Estimated by a model fitted to DFT

Al₃Sc(111) coating on rock salt-type SrO(110)
functional: ML-predicted r2SCAN+rVV10
remark: this method failed a lab check: a work of adhesion's change between two substrates
work of separation: 1.68 J/m²

Cs(100) on NiSb(101̄1)
functional: ML-predicted r2SCAN+rVV10
work of separation: 1.04 J/m²

Cmcm YGe3(010) on P-43m Cu3VSe4(100)
functional: ML-predicted r2SCAN+rVV10
remark: this method failed a lab check: work of separation
work of separation: 1.98 J/m²

Nb₃Te(110) on Sb₂Te₃(0001)
functional: ML-predicted r2SCAN+rVV10
remark: this method failed a lab check: work of separation
work of separation: 2.48 J/m²